| crystal | space group | method | result |
|---|---|---|---|
| Y2Au3Al4Si | P-4m2, No. 115 | ML-DFT (r2SCAN) | colour CIELAB (L*) 76.9 |
| CsRbNa2Ti2O6 | P-4m2, No. 115 | ML-r²SCAN shifted to the HSE06 gap | refractive index at 589 nm (along c) 1.82 |
| Be2PN3 | Pnma, No. 62 | ML-r²SCAN shifted to the HSE06 gap | onset of direct absorption at 1 per μm 6.99 eV |
| Sr2CaZn2CuGe2 | P-3m1 | ML-DFT (r2SCAN) | reflectance (dip in reflectance) 37.3 % |